These calculated values have been blurred a little, so none is exact

monoclinic HfO2, complex of a vacant Hf site and the O vacancy / approximate HSE06 (remark: v_Hf–v_O(-4) may not be converged; v_Hf(-4) may not be converged) / complex binding energy, v_Hf(-4) + v_O(0) → v_Hf–v_O(-4) 0.59 eV